Estimates from a network trained on simulations for possibly hypothetical materials (not simulated directly)

Crystal	Space group	Functional	Remark	Result
Co3Ni4SnV16O48	C2	ML-DFT-HSE06	-	predicted bandgap 1.8 eV
melt-quenched amorphous Sb-S-As (36 at.% S and 21 at.% As, balance Sb)	-	ML-r²SCAN+D3	a learned potential made the glass	formation energy per atom -0.1 eV atom⁻¹
(101) CoIrB surface	Pnma	ML-DFT-r2SCAN	-	electron work function 5.0 eV
Mg3MnS4	P2/c	ML-DFT-r2SCAN	-	Tr(κ_L)/3 of the isotopically pure material at room temperature (BTE, r2SCAN functional) 5 W/m-K
P63/mmc ScAl3C3(0001) on Pnma SrY2O4(001)	-	ML-r²SCAN+rVV10	this method failed a lab check	W_sep 1.7 J/m^2
Li2BaSiSe4	I-42m	ML-DFT-r2SCAN	-	effective mass of electrons 0.4 m_0
Hf2FPd	P4/mmm	ML-DFT-r2SCAN	-	plasma frequency ω_p 4.8 eV
Pnnm CuSe2(010) on Fd-3m Ge(100)	-	ML-r²SCAN+rVV10 with HSE06 band edges	this method failed a lab check	E_c − E_F at the interface 0.6 eV